ML estimates for possibly hypothetical materials:

With ML-r²SCAN+rVV10, we obtain for I-43m Ca4Al6O13(100) on P63/mmc MoTe2(0001) (remark: this method failed a lab check) a work of separation of 0.26 J/m². Calculations on cubic MgAu(100) deposited on rhombohedral Al2O3(0001) with ML-r²SCAN+rVV10 (remark: this method failed a lab check) yield a work of separation of 1.65 J/m². Calculations on orthorhombic Hf3AlN(001) deposited on InSe(0001) [P6_3/mmc] with ML-r²SCAN+rVV10 (remark: this method failed a lab check) yield a work of separation of 1.69 J/m². With ML-r²SCAN+rVV10, we obtain for tetragonal SrAu2O4(100) deposited on rhombohedral RbTbSe2(10-14) (remark: this method failed a lab check) a work of separation of 1.58 J/m².